{"compound": "Mo₂SiO₅", "space_group": "C2, No. 5", "system": "neutral vacancy on the Si sublattice, Si-rich", "method": "ML-r2SCAN", "energy of formation [eV]": 5.8}
{"compound": "MnSr2Si3O9", "space_group": "P-1", "system": "neutral O vacancy, O-rich", "method": "ML-r2SCAN", "energy of formation [eV]": 5.6}
{"compound": "AlAg₂BSe₄", "space_group": "I4̄, No. 82", "system": "neutral vacancy on the Al sublattice, Al-rich", "method": "ML-r2SCAN", "energy of formation [eV]": 4.1}
{"compound": "InRb₃O₃", "space_group": "P4₂/m, No. 84", "system": "neutral vacancy on the O sublattice, O-rich", "method": "ML-r2SCAN", "energy of formation [eV]": 3.5}
{"compound": "Al₃Hf₂Ce₅N₃", "space_group": "P6₃/mcm, No. 193", "system": "neutral vacancy on the Al sublattice, Al-rich", "method": "ML-r2SCAN", "energy of formation [eV]": 2.0}
{"compound": "Au₁₃Pd₂", "space_group": "P1̄, No. 2", "system": "neutral vacancy on the Pd sublattice, Pd-rich", "method": "ML-r2SCAN", "energy of formation [eV]": 0.7}
{"compound": "Zn4Sn2IrAu5", "space_group": "C2/m", "system": "neutral Au vacancy, Au-rich", "method": "ML-r2SCAN", "energy of formation [eV]": 0.6}
{"compound": "CdK₂As₂O₇", "space_group": "P2₁/c, No. 14", "system": "neutral vacancy on the As sublattice, As-rich", "method": "ML-r2SCAN", "energy of formation [eV]": 8.0}
{"compound": "AlBa₂S₃", "space_group": "R3̄c, No. 167", "system": "neutral vacancy on the S sublattice, S-rich", "method": "ML-r2SCAN+rVV10", "energy of formation [eV]": 4.2}
{"compound": "Mg₄Cu₅Te₃O₁₈", "space_group": "C2/c, No. 15", "system": "neutral vacancy on the O sublattice, O-rich", "method": "ML-r2SCAN", "energy of formation [eV]": 2.4}
{"compound": "ZnPb₂O₃", "space_group": "C2/c, No. 15", "system": "neutral vacancy on the O sublattice, O-rich", "method": "ML-r2SCAN", "energy of formation [eV]": 3.4}
{"compound": "PdCo₈N₈", "space_group": "Fm3̄m, No. 225", "system": "neutral vacancy on the N sublattice, N-rich", "method": "ML-r2SCAN", "energy of formation [eV]": 0.2}
{"compound": "Ru₁₂Tl₁₂O₄₁", "space_group": "I4̄m2, No. 119", "system": "neutral vacancy on the O sublattice, O-rich", "method": "ML-r2SCAN", "energy of formation [eV]": 0.5}
{"compound": "Zn₂VO₄F", "space_group": "C2/c, No. 15", "system": "neutral vacancy on the O sublattice, O-rich", "method": "ML-r2SCAN", "energy of formation [eV]": 4.6}
{"compound": "VLaS₃", "space_group": "R3̄, No. 148", "system": "neutral vacancy on the vanadium sublattice, V-rich", "method": "ML-r2SCAN", "energy of formation [eV]": 3.3}
{"compound": "Ag₄Be₅Li₆Ge₅S₁₂O₈", "space_group": "P2₁, No. 4", "system": "neutral vacancy on the S sublattice, S-rich", "method": "ML-r2SCAN+rVV10", "energy of formation [eV]": 1.9}
{"compound": "Sr₂BP₂F", "space_group": "Pnma, No. 62", "system": "neutral vacancy on the B sublattice, B-rich", "method": "ML-r2SCAN", "energy of formation [eV]": 2.1}
{"compound": "Hf₃ON₃", "space_group": "Pm3̄m, No. 221", "system": "neutral vacancy on the O sublattice, O-rich", "method": "ML-PBEsol", "energy of formation [eV]": 5.5}
{"compound": "Os₈NiTl₇O₂₈", "space_group": "R3̄m, No. 166", "system": "neutral vacancy on the O sublattice, O-rich", "method": "ML-r2SCAN", "energy of formation [eV]": 0.9}
{"compound": "Sn₂RhNiCa", "space_group": "P4/nmm, No. 129", "system": "neutral vacancy on the Rh sublattice, Rh-rich", "method": "ML-r2SCAN", "energy of formation [eV]": 1.3}
{"compound": "Ru₄HgNa₃O₁₂", "space_group": "R3, No. 146", "system": "neutral vacancy on the O sublattice, O-rich", "method": "ML-r2SCAN", "energy of formation [eV]": 2.2}
{"compound": "La₁₅ErCu₃Si₂Rh₃", "space_group": "I4mm, No. 107", "system": "neutral vacancy on the Si sublattice, Si-rich", "method": "ML-r2SCAN", "energy of formation [eV]": 2.5}
{"compound": "NbPd9Au2", "space_group": "P4/mmm", "system": "neutral Pd vacancy, Pd-rich", "method": "ML-r2SCAN", "energy of formation [eV]": 1.1}
{"compound": "AlIn₆Bi₄TlTe₁₈", "space_group": "Pm, No. 6", "system": "neutral vacancy on the Te sublattice, Te-rich", "method": "ML-HSE06+D3", "energy of formation [eV]": 0.9}